Surrogate-model predictions

* monoclinic scandium niobate (11-1)/cubic lithium antimonide (110) interface: surrogate r2SCAN+rVV10 W_sep 0.93 J m-2
* rock-salt terbium arsenide (100)/cubic cadmium telluride (100) interface: surrogate r2SCAN+rVV10 (remark: this method failed a lab check: work of separation) W_sep 0.56 J m-2
* bcc vanadium(110)/cubic LaMg2(110) interface: surrogate r2SCAN+rVV10 W_sep 2.59 J m-2
* tetragonal cadmium silicon arsenide (110)/tetragonal copper zinc germanium selenide (101) interface: surrogate r2SCAN+rVV10 W_sep 0.74 J m-2